Output of a DFT surrogate (not first-principles results)

compound; method; remark; result
β-Ga0.5Al1.5O3/β-Al0.25In0.25Ga1.5O3 heterostructure, pseudomorphic on β-Al1.25Ga0.75O3(010); an ML model of a dielectric-dependent hybrid + spin-orbit coupling; this method failed a lab check; VBM of β-Al1.5Ga0.5O3 relative to β-Al0.25In0.25Ga1.5O3 -0.21 eV
La0.5Bi0.5Al0.75Sc0.25O3/calcium stannate heterostructure, pseudomorphic on NaSbO3(001); an ML model of a dielectric-dependent hybrid + spin-orbit coupling; this method failed a lab check; VBM of La0.5Bi0.5Al0.75Sc0.25O3 relative to CaSnO3 1.19 eV